Surrogate-model predictions

Calculations on rhombohedral Sb(01-15) on anti-ThCr2Si2-type Gd2BiO2(101) with ML-r²SCAN+rVV10 yield a work of separation of 0.5 J m-2.

Calculations on hexagonal Y5Ge3(10-10) on cubic Fe(110) with ML-r²SCAN+rVV10 yield a work of separation of 3.33 J m-2.

With ML-r²SCAN+rVV10, we obtain for orthorhombic NiGe(101) on cubic K2O(111) (remark: this method failed a lab check: work of separation) a work of separation of 0.67 J m-2.

Calculations on tetragonal Nb21S8(110) on tetragonal Ga2Te5(101) with ML-r²SCAN+rVV10 (remark: this method failed a lab check: work of separation) yield a work of separation of 3.01 J m-2.

Calculations on orthorhombic FeP2(101) on rhombohedral MgAl2Se4(0001) with ML-r²SCAN+rVV10 yield a work of separation of 0.31 J m-2.

Calculations on Re(0001) on ZrSi(210) (FeB structure) with ML-r²SCAN+rVV10 (remark: this method has passed no lab check, and failed one on pairs that react) yield a work of separation of 3.63 J m-2.

Calculations on tetragonal HgCdTe2(001) [zincblende (100)] on cubic KBr(100) with ML-r²SCAN+rVV10 yield a work of separation of 0.28 J m-2.

Calculations on P42/mnm IrO2(100) on P6/mmm TaB2(0001) with ML-r²SCAN+rVV10 yield a work of separation of 5.33 J m-2.

With ML-r²SCAN+rVV10, we obtain for P4/mmm FePt(001) on P6/mmm NbB2(0001) a work of separation of 5.92 J m-2.

With ML-r²SCAN+rVV10, we obtain for cubic CdTe(100) on cubic antiperovskite Ca3PN(100) a work of separation of 1.1 J m-2.

Calculations on C2/m Nb2Se(001) on R-3m CdCl2(0001) with ML-r²SCAN+rVV10 (remark: this method failed a lab check: work of separation) yield a work of separation of 0.35 J m-2.

Calculations on P63/mmc Zn(0001) on Pm-3m SrMg(111) with ML-r²SCAN+rVV10 yield a work of separation of 1.49 J m-2.

With ML-r²SCAN+rVV10, we obtain for hexagonal Nb2AlC(0001) on orthorhombic KCuO2(010) (remark: this method failed a lab check: work of separation) a work of separation of 0.4 J m-2.

With ML-r²SCAN+rVV10, we obtain for tetragonal TaMoN(001) on kagome CoSn(10-10) a work of separation of 1.9 J m-2.

With ML-r²SCAN+rVV10, we obtain for P63/mmc Nb2GaC(0001) on R-3c GaF3(0001) (remark: this method failed a lab check: work of separation) a work of separation of 2.74 J m-2.

With ML-r²SCAN+rVV10, we obtain for Pnma NiSi(011) on P63/mmc Mg(10-10) a work of separation of 2.68 J m-2.